Approximate values from a learned model for known or invented materials (not first-principles results):

[ML-r2SCAN+rVV10] C16H26Co2O4P2 (P-1): bulk modulus B_0 = 11.4 GPa
[ML-r2SCAN meta-GGA] PbBi2Te4 (R-3m), (01-18) surface: surface energy γ = 0.28 J/m2
[ML-r2SCAN meta-GGA] Ag4Mn3Sn (Pmm2): bulk modulus B_0 = 88 GPa
[ML-DFT (PBEsol)] (001) monoclinic Ce24CsO48 surface (C2/m): work function Φ = 4.20 eV
[ML-r2SCAN meta-GGA] tetragonal Pd2AuGe (P4/mmm): estimated band gap E_g = 0.00 eV
[ML-r2SCAN meta-GGA] SnAg (Pm-3m), (110) surface: work function Φ = 4.32 eV
[ML-r2SCAN meta-GGA] LaAsO3 (Pnma), temperature: 300: lattice contribution to the thermal conductivity at 300 K (directional average, single isotope per element, r2SCAN + BTE) = 3.8 W m⁻¹ K⁻¹
[ML-r2SCAN meta-GGA] rhombohedral GaMnMg (R-3m): r2SCAN plasma frequency = 2.92 eV
[ML-DD-RSH-CAM] orthorhombic B2C3O9 (Pnma), fluorine at the oxygen position (F(O)) (remark: further charges may be stable): (+1/0) donor level above the valence band = 6.39 eV
[ML-r2SCAN with HSE06's shift] melt-quenched amorphous Si0.93Hf0.07O1.405N0.396 (remark: a learned potential made the glass; this method failed a lab check): estimated optical band gap E_g from the Tauc plot = 5.08 eV
[ML-r2SCAN+rVV10] TiTe2(0001)/Cu2HgSiTe4(110) junction (remark: this method failed a lab check): ideal work of separation (W_sep) = 0.25 J/m2
[ML-r2SCAN+rVV10] triclinic C11H7ClFBr3O (P-1): effective mass of holes = 6.8 m_e
[ML-r2SCAN meta-GGA] orthorhombic Al2YLaO6 (Pmn2_1): static ε_r = 20.9
[ML-HSE06 + SOC] InSb/In0.0625Ga0.9375Sb interface, (110) orientation, at the in-plane lattice constant of InSb (remark: this method failed a lab check): VBM of InSb relative to In0.0625Ga0.9375Sb = -0.19 eV
[ML-HSE06 + SOC] In0.6875Ga0.3125As0.5Sb0.5/In0.75Al0.25As0.875Sb0.125 interface, (001) orientation, at the in-plane lattice constant of GaSb (remark: this method failed a lab check): CBM of In0.75Al0.25As0.875Sb0.125 relative to In0.6875Ga0.3125As0.5Sb0.5 = 0.00 eV
[an ML model of a dielectric-dependent hybrid + SOC] BaTiO3/La0.5Bi0.5In0.5Lu0.5O3 interface, (001) orientation, at the in-plane lattice constant of LaScO3 (remark: this method failed a lab check): VBM of BaTiO3 relative to La0.5Bi0.5In0.5Lu0.5O3 = -0.60 eV